ML estimates (not calculations):

Calculations on Au18Sc2SrTi3 (C2/m, No. 12) with ML-r²SCAN yield a plasma frequency of 2.9 eV.
With ML-r²SCAN+U, we obtain for MnTlCuSnBi2O7 (Cm) a bulk modulus of 64 GPa.
Calculations on the Cu(110)/1L WSe2 contact with ML-r²SCAN+rVV10 yield a unrelaxed work of separation of 0.9 J/m².
With ML-r²SCAN, we obtain for AsSbTe glass (atomic ratio As:Sb:Te = 38:30:32) (remark: a learned potential made the glass) a static dielectric constant of 36.